Machine-learning estimates, not calculations

According to ML-r2SCAN+rVV10, hexagonal Zr5Si3(10-10) grown on hexagonal Tc(0001) has an ideal work of separation (W_sep) of 4.5 J/m².
At the ML-r2SCAN+rVV10 level, CsCl-type TbZn(110) grown on cubic YIr2(110) shows an ideal work of separation (W_sep) of 3.7 J/m².